Values estimated by a neural network for possibly hypothetical materials (not simulated directly):

| crystal | space group | case | functional | remark | result |
|---|---|---|---|---|---|
| HfTi₂V₅Au₂ | P-3m1 | - | ML-r2SCAN | - | estimated E_gap 0.00 eV |
| Mg₂Zn | Pnnm | - | ML-r2SCAN | - | bulk modulus B0 48.1 GPa |
| Ta₆V₃O₁₁ | P-3m1 | - | ML-HSE06 | - | estimated E_gap 0.91 eV |
| CrNiIr | Imm2 | - | ML-PBEsol | - | formation enthalpy -0.12 eV per atom |
| amorphous Hf60Ta19Zr13Si8 oxide | - | - | ML-r2SCAN+rVV10 | a learned potential made the glass | Young modulus 130 GPa |
| crystalline WMgC2 on amorphous ZrO2 | - | - | ML-r2SCAN | a learned potential made the glass; this method failed a lab check | EWF 4.15 eV |
| GaHfMoO₆ | Amm2 | neutral O vacancy defect (Vac_O), O-rich chemical potentials | ML-r2SCAN | - | defect formation enthalpy ΔHf 4.55 eV |
| AlB₂(0001)/MgO(100) contact, fit 2 | - | - | ML-r2SCAN+rVV10 with HSE06 band edges | this method failed a lab check | electron Schottky barrier 4.67 eV |
| Rh(001) on LaB6(111) (calcium hexaboride structure) | - | - | ML-r2SCAN+rVV10 | this method failed a lab check | work of separation W_sep 3.69 J m⁻² |
| non-crystalline Ga₂₆.₈Ge₇.₆Zr₃.₄O₆₂.₂ | - | - | ML-r2SCAN | a learned potential made the glass | low-frequency dielectric constant 11.5 |
| ZrLiAgAu | Pmn2₁ | - | ML-r2SCAN | - | bulk modulus B0 94 GPa |
| ErS₂ | P2₁/c | - | ML-r2SCAN | - | r2SCAN high-frequency relative permittivity 9.0 |
| Pd(111) on Na2O(110) (antifluorite structure) | - | - | ML-r2SCAN+rVV10 with HSE06 band edges | - | electron Schottky barrier 1.42 eV |
| non-crystalline B-doped Ta₂O₅ (20 cation % B) | - | - | ML-r2SCAN+rVV10 | a learned potential made the glass | formation energy per atom -2.92 eV per atom |
| Na₂V₂SnCl₁₂ | Amm2 | - | ML-r2SCAN+U+rVV10 | - | me* 13.2 m0 |
| BaI2·2H2O | C2/c | - | ML-r2SCAN | - | elastic shear modulus 9.0 GPa |
| Sr₀.₅Pb₀.₅Hf₀.₇₅Sn₀.₂₅O₃/PbZrO₃ interface, coherently strained to (001)-oriented KTaO₃ | - | - | an ML model of a dielectric-dependent hybrid with spin–orbit coupling | this method failed a lab check | CBO (PbZrO₃ − Sr₀.₅Pb₀.₅Hf₀.₇₅Sn₀.₂₅O₃) -0.79 eV |
| BaRhGe2 | Cmcm | (001) surface | ML-r2SCAN | - | work function 3.29 eV |
| Au(100)/CaO(100) contact | - | - | ML-r2SCAN+rVV10 with HSE06 band edges | this method failed a lab check | electron Schottky barrier 3.36 eV |
| non-crystalline nickel-tungsten-hafnium-nitrogen (53 at.% Ni, 28 at.% W, 5 at.% Hf and 14 at.% N) | - | - | ML-r2SCAN | a learned potential made the glass | formation energy per atom -0.01 eV per atom |
| non-crystalline arsenic-antimony-sulfur (5 at.% As, 78 at.% Sb and 17 at.% S) | - | - | ML-r2SCAN with HSE06's shift | a learned potential made the glass; this method failed a lab check | estimated Tauc gap 0.27 eV |
| Y₅Sn₃/SiGe(100) Schottky junction | - | - | ML-r2SCAN with HSE06 band edges | this method failed a lab check | electron Schottky barrier 0.34 eV |
| Zr₃Sc₂Cu₉Pt₂₀Rh₆ | Cm | - | ML-r2SCAN | - | formation enthalpy -0.54 eV per atom |
| chalcopyrite MgGeP₂ | - | Ge vacancy defect (Vac_Ge) | ML-r2SCAN with HSE06 band edges | further charges may be stable | (0/+1) charge transition level above the VBM 0.52 eV |